These calculated values have been blurred a little, so none is exact

1. monoclinic Ga2O3, carbon–tin defect pair (C_O–Sn_Ga): approximate hybrid DFT (HSE06) (remark: C_O–Sn_Ga(+5) may not be converged) (5+/+) thermodynamic transition level below the conduction band edge 2.08 eV
2. monoclinic HfO2, sulfur–lithium defect pair (S_O–Li_i): approximate hybrid DFT (HSE06) (remark: S_O–Li_i(+5) may not be converged; a level of S_O–Li_i may be missing) (5+/3+) thermodynamic transition level below the conduction band edge 4.46 eV
3. w-AlN, zirconium-on-aluminum substitution (Zr_Al): approximate hybrid DFT (HSE06) (0/-) thermodynamic transition level below the conduction band edge 0.42 eV
4. bixbyite In2O3 (Ia-3), interstitial O: approximate hybrid DFT (HSE06) (2+/+) thermodynamic transition level below the conduction band edge 1.67 eV